Surrogate-model predictions

[surrogate r2SCAN+rVV10] WC-type ZrTe(10-10)/tetragonal SnO2(100) (remark: this method failed a lab check: work of separation): work of separation = 0.3 J/m²
[surrogate r2SCAN+rVV10] oP10-CrB4(100)/tetragonal Pd4Se(100): work of separation = 4.5 J/m²
[surrogate r2SCAN+rVV10] Fm-3m SrO(100) on R-3m RbHoS2(10-14): work of separation = 0.6 J/m²
[surrogate r2SCAN+rVV10] rhombohedral RbErO2(0001)/4H-CdBr2(0001): work of separation = 0.2 J/m²
[surrogate r2SCAN+rVV10] cubic K2PtCl6(100)/hexagonal LiO(10-12): work of separation = 0.8 J/m²
[surrogate r2SCAN+rVV10] orthorhombic AlO2H(100)/monoclinic La2Si2O7(001): work of separation = 0.9 J/m²
[surrogate r2SCAN+rVV10] Al(111) on top of orthorhombic perovskite-type NaTaO3(120) (remark: this method failed a lab check: a work of adhesion's change between two substrates): work of separation = 0.9 J/m²
[surrogate r2SCAN+rVV10] Fe2P-type Pd2Si(0001)/cubic BP(111)B (remark: this method failed a lab check: work of separation): work of separation = 2.6 J/m²
[surrogate r2SCAN+rVV10] body-centered cubic Na(100)/CrB-type NiB(110): work of separation = 1.8 J/m²
[surrogate r2SCAN+rVV10] rutile-type IrO2(101)/CaCu5-type ThIr5(0001): work of separation = 4.1 J/m²
[surrogate r2SCAN+rVV10] cubic MgPd(110)/cubic LaH2(110): work of separation = 1.4 J/m²
[surrogate r2SCAN+rVV10] Cmcm NbB(010) on P4/nmm NaMgAs(101) (remark: this method failed a lab check: work of separation): work of separation = 1.6 J/m²
[surrogate r2SCAN+rVV10] Cmcm ZrGe2(010) on P-3m1 PtSe2(0001): work of separation = 1.4 J/m²
[surrogate r2SCAN+rVV10] hexagonal NbAu2(11-20)/hexagonal Si3N4(10-10) (remark: this method failed a lab check: work of separation): work of separation = 2.8 J/m²
[surrogate r2SCAN+rVV10] α-GaGeTe(0001)/rhombohedral Sr2NI(0001): work of separation = 0.2 J/m²
[surrogate r2SCAN+rVV10] rhombohedral MoB2(10-14)/cubic ScAl3(110): work of separation = 3.5 J/m²